Estimates, from a fitted model

For each compound: ML-estimated static dielectric constant; ML-estimated bandgap [electronvolts]; ML-estimated bulk modulus B [GPa]
YHfO3 is 17.2 3.0 170
Ga2 Mo3 O12 is 7.0 3.9 36
Ba2 Cu1 Ge2 S7 is 9.3 2.4 42
La3Zn2Sb3O14 is 17.2 3.9 150
Bi1 Cr1 K1 O8 S1 is 14.9 2.3 42
Al1 Nb1 O6 Zr1 is 24.0 4.3 200
Eu1 Ir1 O6 Ta1 is 20.6 1.7 170
Na1 O6 Sc1 Ti2 is 52 3.5 140
Bi2 Ni1 O4 is 19.8 2.5 66
B3 Cu4 La1 O10 is 9.2 2.5 100
ZnCS3 is 9.7 3.6 29
Ba2 Mg1 S6 Se1 is 10.4 2.4 42
Cs3O14V5 is 14.1 2.0 38
LiMg0.89Zn0.11AsO4 is 7.5 5.5 90
Ti0.25Zr0.25Hf0.25Sn0.125Ge0.125O2 is 26.2 3.7 190
Sr2CaSi2O7 (space group P-421m) is 9.5 6.8 100
Na1.03Li0.97MoO4 (space group Fd-3m, #227) is 6.4 4.5 55
Ca1 Mn1 O8 S2 is 7.9 6.2 55
La2MnZnO6 (space group P21/c) is 23.9 2.0 160
As2 Ge2 O1 is 12.9 1.5 30
Cl3 F7 Mg2 is 4.79 4.3 25
Ga1 H3 is 6.3 5.7 9
SmZrTaO6 is 30.1 4.3 160
B2 H10 Hg1 O9 is 6.4 4.4 29
Ge3 Nd4 O12 is 14.6 4.9 130
Ba2YbNbCe0.0135Pr0.0045O6.036 is 34.5 3.9 140
Cs3NaPtO4 is 9.2 1.8 35
Mg0.89Be0.11O is 10.2 7.6 160
Ba3 Mg1 O4 is 20.8 4.5 80
Sr2CuGe2O7 is 8.8 3.0 90
As1 Eu2 O2 Sb1 Zn2 (space group P4mm, #99) is 19.9 0.77 62
Er1 O3 Ti1 is 14.8 1.3 170